Surrogate-model predictions

wurtzite aluminum nitride, Al_{N}–Re_{Al} pair
functional: surrogate HSE06 hybrid DFT
pair binding energy for Al_{N}′ + Re_{Al}′ → (Al_{N}–Re_{Al})′′ (energy released on pairing): 2.38 eV

quartz (silica) in P3221, trigonal, Ca_{Si}–Li_{i} pair
functional: ML-predicted HSE06 hybrid DFT
pair binding energy for Ca_{Si}^{•} + Li_{i}^{•} → (Ca_{Si}–Li_{i})^{••} (energy released on pairing): 0.2 eV

CaF2 in Fm-3m, S on F's site next to Zr on Ca's site
functional: surrogate HSE06 hybrid DFT
pair binding energy for S_{F}^{•} + Zr_{Ca}^{••} → (S_{F}–Zr_{Ca})^{•••} (energy released on pairing): -0.29 eV

beta-Si3N4 in P63/m, Ca on Si's site next to Si on N's site
functional: surrogate HSE06 hybrid DFT
pair binding energy for neutral pair from neutral constituents (energy released on pairing): 5.31 eV

tetragonal STO in I4/mcm, tetragonal, K_{Sr}–Cr_{i} pair
functional: surrogate HSE06 hybrid DFT
pair binding energy for K_{Sr}′ + Cr_{i}^{×} → (K_{Sr}–Cr_{i})′ (energy released on pairing): 0.01 eV

orthorhombic hafnia in Pca21, orthorhombic, Ag_{Hf}–Sr_{Hf} pair
functional: ML-estimated HSE06 hybrid DFT
pair binding energy for Fermi energy at mid-gap (energy released on pairing): -0.69 eV

C in Fd-3m, Be on C's site next to interstitial K
functional: ML-HSE06 hybrid DFT
pair binding energy for neutral pair from neutral constituents (energy released on pairing): 6.63 eV

sapphire (aluminum oxide), Li_{Al}–Va_{O} pair
functional: ML-HSE06 hybrid DFT
pair binding energy for Li_{Al}′ + Va_{O}^{••} → (Li_{Al}–Va_{O})^{•} (energy released on pairing): 1.91 eV

wurtzite gallium nitride in P63mc, hexagonal, Hf_{Ga}–Fe_{i} pair
functional: ML-estimated HSE06 hybrid DFT
pair binding energy for Hf_{Ga}^{•} + Fe_{i}^{••} → (Hf_{Ga}–Fe_{i})^{•••} (energy released on pairing): -0.86 eV

rutile (titanium dioxide), Lu_{Ti}–Sn_{Ti} pair
functional: ML-estimated HSE06 hybrid DFT
pair binding energy for Lu_{Ti}^{×} + Sn_{Ti}^{×} → (Lu_{Ti}–Sn_{Ti})^{×} (energy released on pairing): -0.06 eV

zinc-blende gallium arsenide in F-43m, cubic, In_{Ga}–K_{Ga} pair
functional: ML-predicted HSE06 hybrid DFT
pair binding energy for neutral pair from neutral constituents (energy released on pairing): 0.08 eV

rutile GeO2 in P42/mnm, Al on Ge's site next to Mo on Ge's site
functional: ML-estimated HSE06 hybrid DFT
pair binding energy for Al_{Ge}′ + Mo_{Ge}^{••} → (Al_{Ge}–Mo_{Ge})^{•} (energy released on pairing): 0.95 eV